Surrogate-model predictions

1. InP(110)/MnF$_2$(100) junction: estimated r2SCAN+rVV10 work per unit area to separate the interface into two free surfaces 0.51 J/m²